Estimates, from a fitted model

# ML-estimated formation enthalpy [eV per atom]; ML-estimated melting point [K]; ML-estimated volume modulus [GPa]; ML-estimated Young's modulus E [GPa]
As3I15Rh2, -0.25, 553, 12, 19.4
Na2Sb, -0.48, 951, 21, 27.2
PtBr2, -0.32, 677, 19, 22.6
Pr2CuIrO6 (P-1, no. 2), -2.33, 1782, 160, 131
Re3P7, -0.47, 1933, 210, 344
La2Os2O7, -2.41, 1912, 170, 178
LiGdF4, -4.03, 1156, 78, 86
GdGa4, -0.47, 1103, 74, 97